# Neural-network predictions for materials that may not exist (not calculations)

| Compound | Symmetry | Theory | Remark | Highest zone-center phonon [cm⁻¹] |
|---|---|---|---|---|
| Li4O(O2) | Pnma | ML-r2SCAN+rVV10 | without LO-TO splitting | 835 |